Machine-learning estimates, not calculations

When R-3m PtCoO2(0001) on I4/mcm Mo2B(101) is calculated with ML-r²SCAN+rVV10, the work of separation W$_{sep}$ is 6.03 J m⁻².
When copper(111) on baddeleyite-type zirconia(111) is calculated with ML-r²SCAN+rVV10 (remark: this method failed a lab check: a work of adhesion's change between two substrates), the work of separation W$_{sep}$ is 0.99 J m⁻².
We ran ML-r²SCAN+rVV10 on I4$_{1}$/amd scandium vanadate (110) with a P2$_{1}$3 rhodium silicide (100) overlayer (remark: this method failed a lab check: work of separation) and found that its work of separation W$_{sep}$ is 0.79 J m⁻².
When copper(111) on barium oxide (001) is calculated with ML-r²SCAN+rVV10 (remark: this method failed a lab check: a work of adhesion's change between two substrates), the work of separation W$_{sep}$ is 0.85 J m⁻².
When P-3m1 magnesium bromide (0001) with a P-6m2 LiPd(10-10) overlayer is calculated with ML-r²SCAN+rVV10 (remark: this method failed a lab check: work of separation), the work of separation W$_{sep}$ is 0.47 J m⁻².
When P-3m1 Ge$_{2}$As$_{2}$Te$_{5}$(0001) with a R-3m NaHoS$_{2}$(0001) overlayer is calculated with ML-r²SCAN+rVV10, the work of separation W$_{sep}$ is 0.32 J m⁻².
We ran ML-r²SCAN+rVV10 on Pbcm CaNb$_{2}$O$_{4}$(010) with a R-3m boron subphosphide (01-12) overlayer and found that its work of separation W$_{sep}$ is 1.31 J m⁻².
When P6$_{3}$/mmc InGaO$_{3}$(10-12) with an I4/mmm Ca$_{4}$Bi$_{2}$O(001) overlayer is calculated with ML-r²SCAN+rVV10, the work of separation W$_{sep}$ is 1.2 J m⁻².
We ran ML-r²SCAN+rVV10 on Cmcm tantalum(V) nitride (001) with an I4/mmm La$_{2}$BiO$_{2}$(101) overlayer (remark: this method failed a lab check: work of separation) and found that its work of separation W$_{sep}$ is 1.55 J m⁻².
We ran ML-r²SCAN+rVV10 on platinum(111) on strontium molybdate(IV) (110) (remark: this method has passed no lab check, and failed one on pairs that react) and found that its work of separation W$_{sep}$ is 2 J m⁻².
When I4122 CdAs2(100) on P-421m BaTe3(100) is calculated with ML-r²SCAN+rVV10, the work of separation W$_{sep}$ is 0.76 J m⁻².
We ran ML-r²SCAN+rVV10 on Imm2 copper germanium telluride (101) with a P6$_{3}$/mmc Ta$_{4}$AlC$_{3}$(0001) overlayer and found that its work of separation W$_{sep}$ is 2.67 J m⁻².
When 4H silicon carbide (0001)A with a R-3 scandium chloride (0001) overlayer is calculated with ML-r²SCAN+rVV10, the work of separation W$_{sep}$ is 0.34 J m⁻².
We ran ML-r²SCAN+rVV10 on Cmcm BaPd(111) with a Cmc2$_{1}$ molybdenum diphosphide (010) overlayer and found that its work of separation W$_{sep}$ is 1.89 J m⁻².
When P21/m HfSe3(001) on Fm-3m Xe(111) is calculated with ML-r²SCAN+rVV10, the work of separation W$_{sep}$ is 0.15 J m⁻².
When Fm-3m ZrO2(111) on Pm-3m KMgH3(100) is calculated with ML-r²SCAN+rVV10, the work of separation W$_{sep}$ is 0.21 J m⁻².